Properties predicted by machine learning for materials that may not exist (not first-principles results).

Task: estimate the ML-r2SCAN meta-GGA result for Zn$_{2}$AgCaGe in Immm, orthorhombic.
Answer: estimated band gap E$_{g}$ 0.00 eV

Task: estimate the ML-r²SCAN+U result for Na2W2F7 in Imma.
Answer: estimated band gap E$_{g}$ 2.96 eV

Task: estimate the ML-r2SCAN meta-GGA result for RhNi$_{5}$Co$_{6}$ in Cmmm, orthorhombic.
Answer: estimated band gap E$_{g}$ 0.00 eV

Task: estimate the ML-r2SCAN meta-GGA result for Nb2AsO6F in Imma.
Answer: estimated band gap E$_{g}$ 1.85 eV

Task: estimate the ML-r2SCAN meta-GGA result for Cs$_{2}$LiZnC$_{6}$N$_{6}$ in Fm$\bar{3}$m, cubic.
Answer: estimated band gap E$_{g}$ 0.08 eV

Q: What does ML-r2SCAN meta-GGA give for Sn$_{3}$ZnO$_{7}$ in Pmn2$_{1}$, orthorhombic?
A: The estimated band gap E$_{g}$ is 1.61 eV.

Task: estimate the ML-r2SCAN meta-GGA result for SnY$_{2}$Te in R$\bar{3}$m, rhombohedral.
Answer: estimated band gap E$_{g}$ 0.00 eV

Q: What does ML-r²SCAN+rVV10 give for ordered In$_{0.25}$Ga$_{0.75}$TeI in Pmn2$_{1}$, orthorhombic?
A: The estimated band gap E$_{g}$ is 1.55 eV.

Q: What does ML-r2SCAN meta-GGA give for Ba2Ca6Rh in Fm-3m?
A: The estimated band gap E$_{g}$ is 0.00 eV.

Task: estimate the ML-r²SCAN+rVV10 result for BiAg$_{2}$GaNa$_{4}$Sb$_{2}$ in Ibam, orthorhombic.
Answer: estimated band gap E$_{g}$ 0.04 eV

Q: What does ML-r2SCAN meta-GGA give for TiNa$_{2}$As$_{2}$ in P4$_{2}$/nmc, tetragonal?
A: The estimated band gap E$_{g}$ is 0.57 eV.

Q: What does ML-r2SCAN meta-GGA give for Cu$_{3}$Cr$_{2}$Ca$_{2}$S$_{8}$ in Cm, monoclinic?
A: The estimated band gap E$_{g}$ is 0.00 eV.